Surrogate-model predictions for real and hypothetical materials (not calculations).

I4/mmm Ba3In2O6(001)/P4mm BaTiO3(100), coincidence cell 2 | ML-r²SCAN+rVV10 (remark: this method failed a lab check) | work of interfacial separation 2.73 J/m2
Cmcm YSi(111) on Pm-3m Po(100) | ML-r²SCAN+rVV10 (remark: this method failed a lab check) | work of interfacial separation 1.48 J/m2
Pm-3m FeCo(110)/P2_1/c La2Si2O7(001) | ML-r²SCAN+rVV10 (remark: this method failed a lab check) | work of interfacial separation 1.19 J/m2
F-43m CdSe(110)/P3_121 BaZnO2(01-12) | ML-r²SCAN+rVV10 (remark: this method failed a lab check) | work of interfacial separation 0.99 J/m2
I4/m Ga2Te5(101)/C2/c MgGeO3(11-1) | ML-r²SCAN+rVV10 (remark: this method failed a lab check) | work of interfacial separation 0.68 J/m2
Fm-3m Co2FeAl(111) on P43212 ZnP2(001) | ML-r²SCAN+rVV10 (remark: this method failed a lab check) | work of interfacial separation 2.61 J/m2
F-43m AlSb(110)/P-3m1 Nd2O2Se(0001) | ML-r²SCAN+rVV10 (remark: this method failed a lab check) | work of interfacial separation 0.72 J/m2
P6/mmm LaGa2(0001)/I-42m Cu2ZnGeTe4(001) | ML-r²SCAN+rVV10 (remark: this method failed a lab check) | work of interfacial separation 2.35 J/m2
P2_1/c ZrO2(110)/P4/mmm FeNi(100) | ML-r²SCAN+rVV10 (remark: this method failed a lab check) | work of interfacial separation 2.01 J/m2
R-3c GaF3(10-14)/F-43m BN(110) | ML-r²SCAN+rVV10 (remark: this method failed a lab check) | work of interfacial separation 1.46 J/m2
I4/mcm Fe2B(101)/Pm-3m HoHg(100) | ML-r²SCAN+rVV10 (remark: this method failed a lab check) | work of interfacial separation 3.64 J/m2
R-3m SmSI(0001)/Fm-3m HgPo(100) | ML-r²SCAN+rVV10 (remark: this method failed a lab check) | work of interfacial separation 0.24 J/m2
R-3c GaBO3(10-14) on Fdd2 Y3Ge5(001) | ML-r²SCAN+rVV10 (remark: this method failed a lab check) | work of interfacial separation 1.16 J/m2
Pnnm In4Se3(100) on R-3m SnSb2Te4(0001) | ML-r²SCAN+rVV10 (remark: this method failed a lab check) | work of interfacial separation 0.33 J/m2
P4/nmm CuMnAs(001) on I4/mmm BaO2(001) | ML-r²SCAN+rVV10 (remark: this method failed a lab check) | work of interfacial separation 2.05 J/m2
I4/mcm Fe2B(001) on P63/mmc Cr2AlC(10-10) | ML-r²SCAN+rVV10 (remark: this method failed a lab check) | work of interfacial separation 3.11 J/m2
Cmcm NiB(010) on P21/c Pb2O3(10-1) | ML-r²SCAN+rVV10 (remark: this method failed a lab check) | work of interfacial separation 1.58 J/m2
Pnma Ca2Si(001)/Pca2_1 ZrO2(100), coincidence cell 2 | ML-r²SCAN+rVV10 (remark: this method failed a lab check) | work of interfacial separation 1.30 J/m2
P21/m ZrSe3(001) on P21/c Ca3WO6(010) | ML-r²SCAN+rVV10 (remark: this method failed a lab check) | work of interfacial separation 0.39 J/m2
Pm-3m MgAg(110)/I-42d ZnSnAs2(110) | ML-r²SCAN+rVV10 (remark: this method failed a lab check) | work of interfacial separation 1.40 J/m2
R-3m B(01-12)/Pnma BaCl2(001) | ML-r²SCAN+rVV10 (remark: this method failed a lab check) | work of interfacial separation 0.95 J/m2
P6/mmm LaCu2(10-10)/Fm-3m TiC(100), coincidence cell 2 | ML-r²SCAN+rVV10 (remark: this method failed a lab check) | work of interfacial separation 2.57 J/m2
P6_3mc GaN(0001)A/C2/c LaNbO4(110), coincidence cell 3 | ML-r²SCAN+rVV10 (remark: this method failed a lab check) | work of interfacial separation 1.70 J/m2
F-43m InSb(100)/P4_2/mnm MgTa2O6(100) | ML-r²SCAN+rVV10 (remark: this method failed a lab check) | work of interfacial separation 0.45 J/m2